Machine-learning estimates, not calculations

compound & functional & remark & ideal work of separation [J m⁻²] \\
\hline
Ta(110) coating on Mo-terminated Mo₃Si(001) & surrogate r2SCAN+rVV10 & this method has passed no lab check, and failed one on pairs that react & 4.5 \\